| Crystal | Space group | System | Theory | IP [eV] |
|---|---|---|---|---|
| Eu<sub>3</sub>Al<sub>2</sub>As<sub>2</sub>S<sub>2</sub>O<sub>15</sub>(11-20) slab | No. 155 | from the bulk band edges | ML-r2SCAN+rVV10 | 3.5 |
| Na<sub>2</sub>AcScTe<sub>4</sub>(110) slab | No. 10 | from the bulk band edges | ML-r2SCAN+rVV10 | 4.7 |
| Y<sub>3</sub>Au<sub>3</sub>Sb<sub>4</sub>(110) slab | No. 220 | from the bulk band edges | ML-r2SCAN+rVV10 | 5.0 |
| CdZn<sub>4</sub>Se<sub>4</sub>S(031) slab | No. 44 | from the bulk band edges | ML-r2SCAN+rVV10 | 6.0 |
| AlScZn2S5(10-14) slab | R3m | from the bulk band edges | ML-hybrid DFT (HSE06) | 6.4 |
| BaLa2CdS5 | I4/mcm | (112) surface, from the bulk band edges | ML-hybrid DFT (HSE06) | 5.9 |
| HfO2 | Pca21 | (110) surface, from the bulk band edges | ML-hybrid DFT (HSE06) | 7.0 |
| CaZn3S4 | Cmc21 | (010) surface, from the bulk band edges | ML-hybrid DFT (HSE06) | 6.3 |